Estimates from a network trained on simulations for materials that may not exist:

Ca3Co2Ge7 (Cmmm) by ML-DFT (r2SCAN) -> ⟨ε<sub>2</sub>^inter⟩ (800–2500 nm) 37.1
TiNi<sub>9</sub>Sb<sub>2</sub> (P4/mmm) by ML-DFT (r2SCAN) -> ⟨ε<sub>2</sub>^inter⟩ (800–2500 nm) 49.4
BaCa<sub>2</sub>Au<sub>2</sub> (I4/mmm) by ML-DFT (r2SCAN) -> ⟨ε<sub>2</sub>^inter⟩ (800–2500 nm) 32.4
WNiRhIr (I-4m2) by ML-DFT (r2SCAN) -> ⟨ε<sub>2</sub>^inter⟩ (800–2500 nm) 46.0
La<sub>3</sub>BCI<sub>3</sub> (P2<sub>1</sub>/m) by ML-DFT (r2SCAN) -> ⟨ε<sub>2</sub>^inter⟩ (800–2500 nm) 5.4
WCo4Cu (F-43m) by ML-DFT (r2SCAN) -> ⟨ε<sub>2</sub>^inter⟩ (800–2500 nm) 59.3
Cr8Ni3Au (P4/mmm) by ML-DFT (r2SCAN) -> ⟨ε<sub>2</sub>^inter⟩ (800–2500 nm) 34.9
AsAgZn3 (P21/m) by ML-DFT (r2SCAN) -> ⟨ε<sub>2</sub>^inter⟩ (800–2500 nm) 26.3
Hf<sub>12</sub>Ni<sub>5</sub>Ga (Immm) by ML-DFT (r2SCAN) -> ⟨ε<sub>2</sub>^inter⟩ (800–2500 nm) 48.8
Nb3BP (Cmcm) by ML-DFT (r2SCAN) -> ⟨ε<sub>2</sub>^inter⟩ (800–2500 nm) 40.5
TiCoMoSn2 (I-4m2) by ML-DFT (r2SCAN) -> ⟨ε<sub>2</sub>^inter⟩ (800–2500 nm) 30.4
La<sub>2</sub>ZnGa<sub>7</sub>GePd (C2/m) by ML-DFT (r2SCAN) -> ⟨ε<sub>2</sub>^inter⟩ (800–2500 nm) 50.5
Ta<sub>6</sub>PtSn (Pm-3) by ML-DFT (r2SCAN) -> ⟨ε<sub>2</sub>^inter⟩ (800–2500 nm) 44.5
MgTiRh2 (Fm-3m) by ML-DFT (r2SCAN) -> ⟨ε<sub>2</sub>^inter⟩ (800–2500 nm) 52.0
La6AuSe5 (C2/m) by ML-r²SCAN+rVV10 -> ⟨ε<sub>2</sub>^inter⟩ (800–2500 nm) 29.6
NiCuZn6 (I4/mmm) by ML-DFT (r2SCAN) -> ⟨ε<sub>2</sub>^inter⟩ (800–2500 nm) 20.2
Eu<sub>4</sub>PtAg (C2/c) by ML-DFT (r2SCAN) -> ⟨ε<sub>2</sub>^inter⟩ (800–2500 nm) 32.6
Li<sub>3</sub>MnTe<sub>8</sub> (C2/m) by ML-r²SCAN+rVV10 -> ⟨ε<sub>2</sub>^inter⟩ (800–2500 nm) 27.7
SrPdAg3 (Cmcm) by ML-DFT (r2SCAN) -> ⟨ε<sub>2</sub>^inter⟩ (800–2500 nm) 31.5
Y<sub>6</sub>Sb<sub>5</sub>Au (Immm) by ML-DFT (r2SCAN) -> ⟨ε<sub>2</sub>^inter⟩ (800–2500 nm) 15.5
Ga<sub>3</sub>Cu<sub>3</sub>Pd<sub>4</sub>Pt<sub>2</sub> (Fm-3m) by ML-DFT (r2SCAN) -> ⟨ε<sub>2</sub>^inter⟩ (800–2500 nm) 33.8
U2Ni2Cd (P4/mbm) by ML-DFT (r2SCAN) -> ⟨ε<sub>2</sub>^inter⟩ (800–2500 nm) 49.3
La<sub>2</sub>CuAg (Amm2) by ML-DFT (r2SCAN) -> ⟨ε<sub>2</sub>^inter⟩ (800–2500 nm) 44.9
LaSn<sub>6</sub>Ge<sub>4</sub> (P-6m2) by ML-DFT (r2SCAN) -> ⟨ε<sub>2</sub>^inter⟩ (800–2500 nm) 69.4
CaIrV<sub>2</sub> (Cmcm) by ML-DFT (r2SCAN) -> ⟨ε<sub>2</sub>^inter⟩ (800–2500 nm) 32.6
NdEr<sub>18</sub>Al<sub>6</sub>In<sub>3</sub> (R3m) by ML-DFT (r2SCAN) -> ⟨ε<sub>2</sub>^inter⟩ (800–2500 nm) 41.3
YPt5As2 (Immm) by ML-DFT (r2SCAN) -> ⟨ε<sub>2</sub>^inter⟩ (800–2500 nm) 33.4
Sc<sub>2</sub>Co<sub>2</sub>Zn (C2/c) by ML-DFT (r2SCAN) -> ⟨ε<sub>2</sub>^inter⟩ (800–2500 nm) 41.5
EuNi<sub>5</sub>As<sub>3</sub> (Cmcm) by ML-DFT (r2SCAN) -> ⟨ε<sub>2</sub>^inter⟩ (800–2500 nm) 39.3
RbMn4Se8 (R-3m) by ML-r²SCAN+rVV10 -> ⟨ε<sub>2</sub>^inter⟩ (800–2500 nm) 8.3
NbNi (Pnma) by ML-DFT (r2SCAN) -> ⟨ε<sub>2</sub>^inter⟩ (800–2500 nm) 49.6
Sc5TiN5 (C2/m) by ML-DFT (r2SCAN) -> ⟨ε<sub>2</sub>^inter⟩ (800–2500 nm) 16.5